Learned estimates of DFT results:

Task: estimate the ML-r2SCAN+rVV10 result for TiMnOsAl(311) surface (F$\bar{4}$3m).
Answer: surface energy 2.63 J/m2

Q: What does ML-r2SCAN+U give for Rb$_{3}$Sr$_{7}$Mn$_{7}$BO$_{17}$ (P$\bar{1}$) (remark: without LO-TO splitting)?
A: The top optical phonon is 925 cm-1.

Task: estimate the ML-r2SCAN+rVV10 result for a single Ti ↔ C site swap in TiCS$_{3}$ (P$\bar{3}$1m) (charge: 0).
Answer: energy to exchange two nearby atoms 2.58 eV

Task: estimate the ML-r2SCAN+rVV10 result for monolayer Bi$_{2}$Te$_{3}$ on a TiN(100) electrode.
Answer: unrelaxed work of separation 0.65 J/m²